Formula  Space group  Method  Result
MgPm$_{31}$N$_{31}$Se  #1  ML-HSEsol  calculated density 7.86 g/cc
K$_{2}$TlAuS$_{6}$  #9  ML-r2SCAN+SOC  spin-splitting parameter α of the conduction band 0.3072 eV Å